Machine-learning estimates for materials that may not exist (not simulated directly).

In1 Li1 Ni1 Te4 Zn1 [I-4], silver interstitial defect; an ML model of the study of a defect (r2SCAN+rVV10, against HSE06's band edges) (remark: further charges may be stable); E_f(defect) at E_F = (E_V + E_C)/2 for the most favorable chemical potentials 0.87 eV
Cu3 I6 Tm1 [P-31m], hydrogen interstitial defect; an ML model of the study of a defect (r2SCAN+rVV10, against HSE06's band edges) (remark: further charges may be stable); E_f(defect) at E_F = (E_V + E_C)/2 for the most favorable chemical potentials 1.30 eV
InGeSe [R-3m], Br on Se's site, in the growth that favours it most; ML-r2SCAN+rVV10 with HSE06 band edges (remark: further charges may be stable); defect formation enthalpy with the Fermi energy at midgap 0.50 eV
TiNiSn [F-43m], Sn vacancy, in the growth that favours it most; ML-r2SCAN with HSE06 band edges (remark: further charges may be stable); defect formation enthalpy with the Fermi energy at midgap 3.95 eV
magnesium sulfide (MgS) [Fm-3m], sulfur self-interstitial, under the most favorable growth conditions for the defect; ML-r2SCAN+rVV10 with HSE06 band edges (remark: further charges may be stable); defect formation enthalpy with the Fermi energy at midgap 2.54 eV
O18 Se6 Ti1 Zr2 [P2/m], fluorine substituting for oxygen, under the most favorable growth conditions for the defect; ML-r2SCAN with HSE06 band edges (remark: further charges may be stable); defect formation enthalpy with the Fermi energy at midgap 0.57 eV
lanthanum copper oxysulfide (LaCuOS) [P4/nmm], nitrogen substituting for sulfur, under the most favorable growth conditions for the defect; ML-r2SCAN with HSE06 band edges (remark: further charges may be stable); defect formation enthalpy with the Fermi energy at midgap 3.44 eV
HfNbInSn3O12 [I-4], Nb on In's site, in the growth that favours it most; ML-r2SCAN with HSE06 band edges (remark: further charges may be stable); defect formation enthalpy with the Fermi energy at midgap -1.42 eV
Hg2 Te3 Zn1 [Cm], zinc monovacancy, under the most favorable growth conditions for the defect; ML-r2SCAN with HSE06 band edges (remark: further charges may be stable); defect formation enthalpy with the Fermi energy at midgap 0.67 eV
K2 Na1 Ni3 O6 [P-1], oxygen monovacancy, under the most favorable growth conditions for the defect; ML-r2SCAN with HSE06 band edges (remark: further charges may be stable); defect formation enthalpy with the Fermi energy at midgap 0.91 eV
Cd4TeSe3 [R3m], N on Se's site, in the growth that favours it most; ML-r2SCAN+rVV10 with HSE06 band edges (remark: further charges may be stable); defect formation enthalpy with the Fermi energy at midgap 2.76 eV
Gd1 N4 Na1 Si2 [I-4], magnesium substituting for sodium; an ML model of the study of a defect (r2SCAN, against HSE06's band edges, with one trapped carrier's self-interaction removed) (remark: further charges may be stable); E_f(defect) at E_F = (E_V + E_C)/2 for the most favorable chemical potentials 0.29 eV
wurtz-stannite Cu2CdSiSe4, lithium substituting for cadmium, under the most favorable growth conditions for the defect; ML-r2SCAN with HSE06 band edges (remark: further charges may be stable); defect formation enthalpy with the Fermi energy at midgap -0.05 eV
Ag1 As1 Ga2 Se2 [I-4m2], iron substituting for selenium, under the most favorable growth conditions for the defect; ML-r2SCAN+rVV10 with HSE06 band edges (remark: further charges may be stable); defect formation enthalpy with the Fermi energy at midgap 1.68 eV
Ni2 O16 Ti7 [R-3], titanium monovacancy, under the most favorable growth conditions for the defect; ML-r2SCAN with HSE06 band edges (remark: further charges may be stable); defect formation enthalpy with the Fermi energy at midgap 3.51 eV
lanthanum oxysulfate (La2O2(SO4)) [C2/c], chlorine substituting for oxygen, under the most favorable growth conditions for the defect; ML-r2SCAN with HSE06 band edges (remark: further charges may be stable); defect formation enthalpy with the Fermi energy at midgap 2.31 eV
Hg1 Mg1 Se4 Zn2 [I-42m], lithium substituting for magnesium, under the most favorable growth conditions for the defect; ML-r2SCAN+rVV10 with HSE06 band edges (remark: further charges may be stable); defect formation enthalpy with the Fermi energy at midgap 0.16 eV
Be1 S4 Zn3 [I-42m], nitrogen substituting for sulfur, under the most favorable growth conditions for the defect; ML-r2SCAN with HSE06 band edges (remark: further charges may be stable); defect formation enthalpy with the Fermi energy at midgap 1.69 eV
Sr6ZrO8 [Fm-3m], Al on Zr's site, in the growth that favours it most; ML-r2SCAN with HSE06 band edges (remark: further charges may be stable); defect formation enthalpy with the Fermi energy at midgap 1.26 eV
TiSnO4 [I41md], Se on O's site, in the growth that favours it most; ML-r2SCAN with HSE06 band edges (remark: further charges may be stable); defect formation enthalpy with the Fermi energy at midgap 1.98 eV
Cu4TiTe4 [I-42m], Ti on Cu's site, in the growth that favours it most; ML-r2SCAN+rVV10 with HSE06 band edges (remark: further charges may be stable); defect formation enthalpy with the Fermi energy at midgap 1.90 eV
Mg2CdZn2Te5 [I-4m2], Al on Mg's site, in the growth that favours it most; ML-r2SCAN+rVV10 with HSE06 band edges (remark: further charges may be stable); defect formation enthalpy with the Fermi energy at midgap 0.06 eV
MoSi2 [P6222], Sb on Si's site, in the growth that favours it most; ML-r2SCAN with HSE06 band edges (remark: further charges may be stable); defect formation enthalpy with the Fermi energy at midgap 2.85 eV
Ga2 Mg1 Te4 [P-1], vanadium substituting for gallium, under the most favorable growth conditions for the defect; ML-r2SCAN+rVV10 with HSE06 band edges (remark: further charges may be stable); defect formation enthalpy with the Fermi energy at midgap 0.82 eV